Estimated by a model fitted to DFT

Fm-3m Ca(111)/P6₃/mmc C(0001) junction by ML-predicted r2SCAN+rVV10 => ideal work of separation (W_sep) 0.9 J/m^2
R-3m Sb₂Te₂Se(0001)/I4₁/amd BaCu₂O₂(100) junction by ML-predicted r2SCAN+rVV10 => ideal work of separation (W_sep) 0.57 J/m^2
P4mm BaTiO3(100) on C2/m Sb2AsS2(20-1) by ML-predicted r2SCAN+rVV10 => ideal work of separation (W_sep) 0.49 J/m^2
La(111) on TiSi2(111) (C49 structure) by ML-predicted r2SCAN+rVV10 (remark: this method has passed no lab check, and failed one on pairs that react) => separation work 2.85 J/m^2
R-3m PtCoO2(01-12) on Pnma NiSi(001) by ML-predicted r2SCAN+rVV10 => ideal work of separation (W_sep) 2.59 J/m^2
I4/mmm TiAl₃(001)/I4/mmm Ca₂ZnN₂(001) junction by ML-predicted r2SCAN+rVV10 (remark: this method failed a lab check: work of separation) => ideal work of separation (W_sep) 1.72 J/m^2
Fm-3m Pb(111)/R-3m TlBiS₂(10-14) junction by ML-predicted r2SCAN+rVV10 (remark: this method failed a lab check: work of separation) => ideal work of separation (W_sep) 0.65 J/m^2
Fm-3m Fe₃Al(111)/Fm-3m AgBr(100) junction by ML-predicted r2SCAN+rVV10 (remark: this method failed a lab check: work of separation) => ideal work of separation (W_sep) 1.74 J/m^2